Estimated by a model fitted to DFT

| Crystal | Space group | Case | Method | Result |
|---|---|---|---|---|
| rhombohedral perovskite LAO | - | Hf-K pair (Hf_La–K_i) | estimated HSE06 | binding energy Eb for Hf_La^{+} + K_i^{+} -> (Hf_La-K_i)^{2+} (> 0 is attractive) 0.16 eV |
| gallium(III) arsenide | - | Ge-Li pair (Ge_Ga–Li_i) | ML-HSE06 | binding energy Eb for neutral pair from neutral constituents (> 0 is attractive) -0.08 eV |
| 4H-silicon carbide | - | Lu-vacancy pair (Lu_Si–V_Si) | surrogate HSE06 | binding energy Eb for Lu_Si^{-} + V_Si^{0} -> (Lu_Si-V_Si)^{-} (> 0 is attractive) 0.99 eV |
| cubic Y2O3 | Ia-3 | Hf on Y's site next to interstitial Fe | estimated HSE06 | binding energy Eb for Hf_Y^{-} + Fe_i^{0} -> (Hf_Y-Fe_i)^{-} (> 0 is attractive) 0.49 eV |
| corundum (aluminum oxide) | - | Ta-Cu pair (Ta_Al–Cu_i) | ML-predicted HSE06 | binding energy Eb for Ta_Al^{2+} + Cu_i^{3+} -> (Ta_Al-Cu_i)^{5+} (> 0 is attractive) -1.97 eV |
| monoclinic hafnia | P21/c, #14 | Lu-O pair (Lu_Hf–O_i) | estimated HSE06 | binding energy Eb for neutral pair from neutral constituents (> 0 is attractive) 1.04 eV |
| tetragonal rutile stannic oxide | - | Ge-P pair (Ge_Sn–P_O) | surrogate HSE06 | binding energy Eb for Ge_Sn^{0} + P_O^{3+} -> (Ge_Sn-P_O)^{3+} (> 0 is attractive) 1.4 eV |
| alpha-quartz silicon dioxide | P3221, #154 | Cd-Se pair (Cd_Si–Se_O) | estimated HSE06 | binding energy Eb for Cd_Si^{-} + Se_O^{0} -> (Cd_Si-Se_O)^{-} (> 0 is attractive) 2.38 eV |
| HfZrO4 | Pc | B on Zr's site next to a vacancy of Hf, an ordered alloy | ML-predicted HSE06 | binding energy Eb for B_Zr^{-} + V_Hf^{4-} -> (B_Zr-V_Hf)^{5-} (> 0 is attractive) 0.29 eV |
| silicon | - | Cr-Li pair (Cr_i–Li_i) | ML-HSE06 | binding energy Eb for neutral pair from neutral constituents (> 0 is attractive) 0.34 eV |
| 2H-molybdenum disulphide | - | Cl-Ga pair (Cl_S–Ga_S) | ML-estimated HSE06 | binding energy Eb for Cl_S^{+} + Ga_S^{0} -> (Cl_S-Ga_S)^{+} (> 0 is attractive) 0.24 eV |
| wurtzite AlN | P63mc | Ca on Al's site next to Ga on N's site | estimated HSE06 | binding energy Eb for Ca_Al^{0} + Ga_N^{3+} -> (Ca_Al-Ga_N)^{3+} (> 0 is attractive) 3.48 eV |
| monoclinic zirconium dioxide | P21/c, #14 | F-Sn pair (F_O–Sn_Zr) | ML-HSE06 | binding energy Eb for neutral pair from neutral constituents (> 0 is attractive) 1.07 eV |
| gallium(III) nitride | - | Cd-Zn pair (Cd_Ga–Zn_Ga) | ML-estimated HSE06 | binding energy Eb for Cd_Ga^{0} + Zn_Ga^{-} -> (Cd_Ga-Zn_Ga)^{-} (> 0 is attractive) 0.26 eV |
| 2H-tungsten diselenide | - | Zn-vacancy pair (Zn_W–V_W) | estimated HSE06 | binding energy Eb for Zn_W^{2-} + V_W^{-} -> (Zn_W-V_W)^{3-} (> 0 is attractive) 0.49 eV |
| rutile germania | P42/mnm, #136 | Hf-W pair (Hf_Ge–W_Ge) | surrogate HSE06 | binding energy Eb for Hf_Ge^{0} + W_Ge^{0} -> (Hf_Ge-W_Ge)^{0} (> 0 is attractive) 0.25 eV |